Estimated by a model fitted to DFT

ML-estimated r2SCAN+rVV10 gives a film of tetragonal Gd2BiO2(001) on cubic Ba2MgWO6(100) (remark: this method failed a lab check: work of separation) an interface separation energy of 2.77 J/m².
ML-estimated r2SCAN+rVV10 gives a film of hexagonal MoP(10-11) on rhombohedral CuInO2(01-12) (remark: this method failed a lab check: work of separation) an interface separation energy of 1.81 J/m².
ML-estimated r2SCAN+rVV10 gives P6/mmm TiB2(0001) on I-42m Cu2CdGeSe4(103) (remark: this method failed a lab check: work of separation) an interface separation energy of 3.58 J/m².
ML-estimated r2SCAN+rVV10 predicts that a film of hexagonal Pt2Ge(11-21) on hexagonal WC(11-20) has an interface separation energy of 4.01 J/m².